Learned estimates of DFT results for possibly hypothetical materials

[ML-HSE06+SOC] In0.25Ga0.75As0.1875Sb0.8125/In0.1875Ga0.8125As0.625P0.375 on GaAs(001) (remark: this method failed a lab check): conduction band offset of In0.1875Ga0.8125As0.625P0.375 with respect to In0.25Ga0.75As0.1875Sb0.8125 = 0.02 eV
[ML-HSE06+SOC] Ga0.6875In0.3125As–In0.25Al0.5Ga0.25As0.1875Sb0.8125 heterointerface, coherently strained to (001)-oriented In0.6875Ga0.3125As (remark: this method failed a lab check): conduction band offset of In0.25Al0.5Ga0.25As0.1875Sb0.8125 with respect to In0.3125Ga0.6875As = 1.01 eV
[ML-HSE06+SOC] Hg0.0625Zn0.9375S0.875Se0.125–Zn0.875Hg0.125S heterointerface, coherently strained to (001)-oriented GaAs (remark: this method failed a lab check): conduction band offset of Hg0.125Zn0.875S with respect to Hg0.0625Zn0.9375S0.875Se0.125 = -0.15 eV
[ML-HSE06+SOC] GaAs/AlAs0.9375P0.0625 on InP(001) (remark: this method failed a lab check): conduction band offset of AlAs0.9375P0.0625 with respect to GaAs = 0.33 eV
[ML-HSE06+SOC] Ga0.6875Al0.3125As–ZnSe0.625S0.375 heterointerface, coherently strained to (110)-oriented Ge (remark: this method failed a lab check): conduction band offset of ZnS0.375Se0.625 with respect to Al0.3125Ga0.6875As = -0.29 eV
[ML-HSE06+SOC] Al0.5Ga0.5As0.875Sb0.125/AlAs0.125P0.4375Sb0.4375 on In0.25Al0.75As(001) (remark: this method failed a lab check): conduction band offset of AlAs0.125P0.4375Sb0.4375 with respect to Al0.5Ga0.5As0.875Sb0.125 = -0.20 eV
[ML-HSE06+SOC] In0.375Ga0.625As0.875Sb0.125–ZnTe0.3125Se0.6875 heterointerface, coherently strained to (001)-oriented InP (remark: this method failed a lab check): conduction band offset of ZnSe0.6875Te0.3125 with respect to In0.375Ga0.625As0.875Sb0.125 = 0.68 eV
[ML-HSE06+SOC] Zn0.75Cd0.25Te/AlAs0.9375Sb0.0625 on AlAs0.5Sb0.5(001) (remark: this method failed a lab check): conduction band offset of AlAs0.9375Sb0.0625 with respect to Zn0.75Cd0.25Te = -0.50 eV
[ML-HSE06+SOC] indium phosphide–Ga0.3125In0.6875P heterointerface, coherently strained to (110)-oriented GaAs0.8125P0.1875 (remark: this method failed a lab check): conduction band offset of In0.6875Ga0.3125P with respect to InP = 0.22 eV
[ML-HSE06+SOC] In0.3125Ga0.6875As/Zn0.25Cd0.4375Mg0.3125Se on In0.0625Al0.9375Sb(001) (remark: this method failed a lab check): conduction band offset of Zn0.25Cd0.4375Mg0.3125Se with respect to In0.3125Ga0.6875As = 0.66 eV
[ML-HSE06+SOC] GaSb/MgSe0.6875Te0.3125 on In0.5Al0.5As(001) (remark: this method failed a lab check): conduction band offset of MgSe0.6875Te0.3125 with respect to GaSb = 0.13 eV
[ML-HSE06+SOC] Zn0.75Mg0.25S0.5Se0.5/CdS0.625Se0.1875Te0.1875 on InP(110) (remark: this method failed a lab check): conduction band offset of CdS0.625Se0.1875Te0.1875 with respect to Zn0.75Mg0.25S0.5Se0.5 = -0.49 eV
[ML-HSE06+SOC] Al0.875In0.125As–In0.5Ga0.5As0.125P0.875 heterointerface, coherently strained to (110)-oriented Ge (remark: this method failed a lab check): conduction band offset of In0.5Ga0.5As0.125P0.875 with respect to In0.125Al0.875As = 0.01 eV
[ML-HSE06+SOC] Al0.875In0.125N–In0.0625Al0.5Ga0.4375N heterointerface, coherently strained to (0001)-oriented Al0.25Ga0.75N (remark: this method failed a lab check): conduction band offset of In0.0625Al0.5Ga0.4375N with respect to In0.125Al0.875N = -0.26 eV
[ML-HSE06+SOC] InSb0.25As0.75–GaSb0.9375P0.0625 heterointerface, coherently strained to (001)-oriented GaSb (remark: this method failed a lab check): conduction band offset of GaP0.0625Sb0.9375 with respect to InAs0.75Sb0.25 = 0.75 eV
[ML-HSE06+SOC] CdSe0.6875S0.3125–Hg0.4375Cd0.5625Se0.75Te0.25 heterointerface, coherently strained to (001)-oriented InP (remark: this method failed a lab check): conduction band offset of Hg0.4375Cd0.5625Se0.75Te0.25 with respect to CdS0.3125Se0.6875 = -0.42 eV